Surrogate-model predictions for materials that may not exist (not simulated directly):

When ThGeTe (2L) is calculated with ML-r2SCAN+rVV10 (remark: this method failed a lab check), the work of separation is 0.36 J/m².
We ran ML-r2SCAN+rVV10 on Li2SeO3 (2L) (remark: this method failed a lab check) and found that its work of separation is 0.25 J/m².
We ran ML-r2SCAN+rVV10 on ZrBr (2L) (remark: this method failed a lab check) and found that its work of separation is 0.28 J/m².
We ran ML-r2SCAN+rVV10 on Ni6AgTe6 (2L) (remark: this method failed a lab check) and found that its work of separation is 0.51 J/m².
When bilayer AgBiP2Se6 is calculated with ML-r2SCAN+rVV10 (remark: this method failed a lab check), the work of separation is 0.26 J/m².
We ran ML-r2SCAN+rVV10 on Zr2PTe2 (2L) (remark: this method failed a lab check) and found that its work of separation is 0.36 J/m².
When Zn3In2S6 (2L) is calculated with ML-r2SCAN+rVV10 (remark: this method failed a lab check), the work of separation is 0.50 J/m².
We ran ML-r2SCAN+rVV10 on ThSe3 (2L) (remark: this method failed a lab check) and found that its work of separation is 0.28 J/m².